Values estimated by a neural network for real and hypothetical materials (not calculations).

When amorphous GaGeSbSe (atomic ratio Ga:Ge:Sb:Se = 17:14:16:53) is calculated with ML-HSE (remark: a learned potential made the glass), the estimated gap without tail states is 2.0 eV.